Machine-learning estimates for known or invented materials (not calculations):

| Compound | Functional | γ_int [J m⁻²] |
|---|---|---|
| TiRu/Ge(111) | ML-r²SCAN | 1.07 |
| TiS/InGaAs2(001) | ML-r²SCAN | 0.77 |
| NbCr2/Ge(110) | ML-r²SCAN | 0.65 |
| ScNi2/Si(100) | ML-r²SCAN | -0.25 |
| Pt5Ga3/c-BN(110) | ML-r²SCAN | 3.56 |
| V2B3/GaP(100) | ML-r²SCAN | 1.75 |
| RhO2/ZnS(001) | ML-r²SCAN | -0.07 |
| RhIn on AlGaAs2(110) | ML-r²SCAN | 0.77 |